The following values are all machine-learning estimates of the named functional's results, rather than calculations or measurements. Some random noise has been added.

For the defect-pair binding energy of a pair of adjacent defects in wurtzite GaN comprising Te substituting for N and an interstitial Au atom (remark: all defects neutral), surrogate HSE06 yields about 1.7 eV.
The surrogate r2SCAN functional places the segregation energy (final minus initial energy as the dopant leaves the semiconductor interior for the best interface site) for an interstitial Ti atom where Nb meets Ge(001) (remark: an idealized interface) at -2.0 eV.
Result for the Ni(111)/zircon-type HfSiO4(100) junction incorporating 6.4 Cr atoms per square nanometre (remark: this method failed a lab check: a work of adhesion's change between two substrates), surrogate r2SCAN+rVV10 level, relaxed work of separation: 1.1 J/m².
The surrogate HSE06 number for the association energy (energy released on pairing, with all species neutral) of substitutional Te on the S site in the first coordination shell of a single Ni atom replacing Zn in zinc-blende ZnS is about 0.6 eV.
The value we adopt for the surrogate HSE06 binding energy of one Cr atom in place of a host Si atom next to the Hf_i defect in Si (remark: all defects neutral) is 2.28 eV.
Density functional theory with surrogate r2SCAN puts the segregation energy (dopant energy at the best interface site minus that inside the semiconductor) for Se at a site normally held by Si where Pd5B2 meets Si(111) (remark: an idealized interface) at about -2.09 eV.
Method: surrogate r2SCAN+rVV10; property: interfacial work of separation (both surfaces relaxed, impurity retained by the one that binds it more strongly); structure: the Ga(010)-on-Y2O3(110) (bixbyite structure) interface carrying H at a coverage of 3/4 ML (remark: this method failed a lab check: a work of adhesion's change between two substrates); value: 0.8 J/m2.
Surrogate HSE06 | a pair of adjacent defects in Si (Fd-3m) comprising Ba at a site normally held by Si and In on the Si sublattice | neutral-pair binding energy | 1.13 eV
If you need the interface segregation energy (lowest-energy interface site minus semiconductor bulk site) for Mg at a site normally held by Si where amorphous Y0.9Hf0.1O1.55 meets SiGe3(001) (remark: an idealized interface; a learned potential made the glass), surrogate r2SCAN gives -1.8 eV.
Note that the surrogate r2SCAN relaxed work of separation (impurity left on the energetically preferred surface) for the Re(0001)-on-monoclinic tungsten trioxide-type WO3(010) interface carrying 11.7 C atoms per square nanometre (remark: not checked against measurements) is 0.3 J/m².
If surrogate r2SCAN is used for TiN(001)/M′-fergusonite-type YTaO4(010) with O at a dose of 2.5e14 cm^-2 between film and substrate (remark: not checked against measurements), the resulting relaxed work of separation (impurity left on the energetically preferred surface) is about 0.76 J/m².
The association energy (energy released on pairing, with all species neutral) that surrogate HSE06 assigns to the first-neighbour pair formed by As occupying one O site and a single Br atom replacing O in β-Ga2O3 is 1.2 eV.
Note that the surrogate HSE06 binding energy (drop in energy from two distant neutral defects to one neutral pair) for Ga substituting for C next to a single O interstitial in diamond is 2.06 eV.
What does surrogate HSE06 give for the pairwise binding energy of a complex of interstitial F and Mn at a site normally held by Si at nearest-neighbour separation in orthorhombic Si2N2O (remark: all defects neutral)? about 2.0 eV.
The incremental binding energy (separate cluster and interstitial minus the combined complex, all neutral) obtained with surrogate HSE06 for a cluster of two Al substituted next to a vacancy in germanium after capturing interstitial Pt is 4.4 eV.
